Estimates, from a fitted model

For each compound: ML-estimated bulk modulus K [GPa]; ML-estimated formation enthalpy [eV/at.]; ML-estimated highest optical mode frequency [cm⁻¹]
Dy1 S4 Ta1 is 70 -1.60 406
strontium orthogermanate is 88 -2.86 793
P3 Te4 is 22.7 0.03 375
Sb1 Zr2 is 104 -0.81 247
CaMnO2 is 126 -2.68 479
Ba4 N7 Na1 W2 is 71 -0.98 960
Fe3 Ga2 Ge3 O12 is 172 -1.92 832
La4 O1 P2 Te2 is 58 -2.20 391